compound; symmetry; theory; remark; result
amorphous germanium-tellurium-selenium (51 at.% Ge, 33 at.% Te and 16 at.% Se); -; ML-r2SCAN+rVV10; a learned potential made the glass; formation energy per atom 0.02 eV/atom
KMoNbO6; Ima2; ML-r2SCAN meta-GGA; -; electronic contribution to the dielectric constant from r2SCAN 4.44
Pd2Sn5; P4/mbm; ML-r2SCAN meta-GGA; -; estimated band gap Eg 0.00 eV
InGaP2(110) with a Ni5Ga3 overlayer; -; ML-r2SCAN meta-GGA; -; specific interface energy γi 0.81 J m-2